Surrogate-model predictions

monoclinic HfO2 (P21/c), Al_Hf-N_i pair by estimated HSE06 => binding energy with the Fermi level at the host's own trapped hole's level 2.31 eV